compound; functional; remark; formation energy [eV/atom]
glassy silicon hafnium germanium oxide (Si0.54Hf0.38Ge0.08O2); ML-r2SCAN+rVV10; a learned potential made the glass; -3.1